compound & space group & case & method & remark & result \\
\hline
monolayer WS2 on NiTe2 & - & - & ML-r2SCAN+rVV10 with HSE06 band edges & this method failed a lab check & E$_{c}$ − E$_{F}$ at the interface 0.84 eV \\
cadmium in rhodium at 450 K & - & - & ML-r2SCAN & - & grain-boundary segregation free energy ΔG$_{seg}$ -0.61 eV \\
Na14Cd2O9 & P-3 & interstitial H & ML-r2SCAN with HSE06 band edges & further charges may be stable & (0/+) defect level above the top of the valence band 2.76 eV \\
P4/nmm PrOI(001)/Fm-3m CeO$_{2}$(110) interface & - & - & ML-r2SCAN+rVV10 & this method failed a lab check & work of separation 0.32 J/m2 \\
amorphous SiO2/HfO2 with an oxide layer of 50% Mo and 50% Na & - & - & ML-r2SCAN & a learned potential made the glass; this method failed a lab check; the HfO2 is largely crystalline & threshold voltage shift ΔV$_{th}$ -1.093 V \\
Fddd TiGe$_{2}$(010)/P2$_{1}$/m ZrS$_{3}$(001) interface & - & - & ML-r2SCAN+rVV10 & this method failed a lab check & work of separation 0.54 J/m2 \\
Ta2ScN2 & R-3m & - & ML-r2SCAN & - & bulk resistivity at room temperature 27.6 μΩ-cm \\
Ni$_{3}$Ga$_{2}$S$_{2}$(0001) surface & R-3m & - & ML-r2SCAN & - & γ$_{surf}$ 0.45 J/m2 \\
Ba2ScGe2 & Immm & - & ML-r2SCAN & - & G-modulus 22.8 GPa \\
Ni$_{6}$InAs(112) surface & P4/mmm & - & ML-r2SCAN & - & γ$_{surf}$ 1.55 J/m2 \\
AlSnBi & I4mm & - & ML-HSE06 & - & estimated E$_{gap}$ 0.00 eV \\
CdZn$_{3}$S$_{4}$ & P-43m & neutral Va$_{\mathrm{Zn}}$ defect, Zn-rich & ML-r2SCAN & - & E$_{form}$ 4.57 eV \\